A fitted model's guesses for real and hypothetical materials (not calculations):

With ML-r2SCAN meta-GGA, we obtain for a-Si0.51Ta0.27Ti0.14Al0.08O2.095 (remark: a learned potential made the glass) a predicted band gap (tail states included) of 3.41 eV. With ML-HSE06 hybrid DFT, we obtain for amorphous Mg68Al29Sc3 oxide (remark: a learned potential made the glass) a predicted band gap (tail states included) of 4.56 eV. With ML-r2SCAN+D3, we obtain for a-Ga13Ge46S41 (remark: a learned potential made the glass) a predicted bandgap energy with band tails omitted of 1.49 eV. Calculations on amorphous As17Si18Sb9S56 with ML-HSE06 hybrid DFT (remark: a learned potential made the glass) yield a predicted bandgap energy with band tails omitted of 2.78 eV. Calculations on amorphous Y63As32Sc5 oxynitride with 27% N with ML-r2SCAN meta-GGA (remark: a learned potential made the glass) yield a predicted band gap (tail states included) of 2.99 eV. With ML-r2SCAN+D3, we obtain for a-Ga6Ge36S35Te23 (remark: a learned potential made the glass) a predicted bandgap energy with band tails omitted of 1.36 eV. With ML-r2SCAN+D3, we obtain for a-S6Sb24Se32Te38 (remark: a learned potential made the glass) a predicted bandgap energy with band tails omitted of 0.98 eV. Calculations on a-Si0.91Al0.05Sc0.04O1.955 with ML-r2SCAN meta-GGA (remark: a learned potential made the glass) yield a predicted band gap (tail states included) of 4.98 eV.